Estimates, from a fitted model

# ML-estimated volume per atom [Å³]; ML-estimated heat of formation [eV/atom]; ML-estimated thermal conductivity [W/(m K)]
Ba3EuTa3O12: 14.6, -3.4, 1.8
TaSe6IF6: 23, -1.4, 0.8
H12Ni3As20C4: 16.9, 0.11, 4.7
Cu2AsH4CS3N: 14.3, -0.13, 1.2
Tl2ZnCr2H4O10: 11.1, -1.4, 1.4
BaMg2As2: 27, -1.1, 4.9
Cs3Fe2Se4 (#62): 34, -1.0, 1.1
Ca(GaNi)2: 17.0, -0.46, 41
Na2Ni5TeS3O19: 11.7, -1.5, 2.7
K2GaFe5H8O14: 11.0, -1.5, 2.9
Cs2Rb2B10O17: 13.5, -2.6, 2.4
Sb5Al3Cl12: 30, -1.2, 0.9
H8YN3O3Cl3 (P-1): 12.2, -0.9, 1.0
potassium gallium disulfide (KGaS2): 25, -1.3, 2.8
ordered Zn1.75Cd0.25O3: 11.4, -1.3, 4.5
HfCl2: 21, -1.8, 7.7
K6Te2Mo4O21: 15.9, -2.0, 1.4
BaMg(SiS3)2: 23, -1.4, 1.1
Sr2Sn3F12: 15.7, -3.1, 0.9
Sr3NbGa3Ge2O14: 13.6, -2.6, 1.4
RbSbClF3 (#121): 22, -2.3, 0.65
Gd0.42Sm0.58ScO3: 12.7, -3.9, 2.1
CaNaFe2F9: 13.2, -3.0, 2.2
TlBTe2: 27, -0.09, 1.1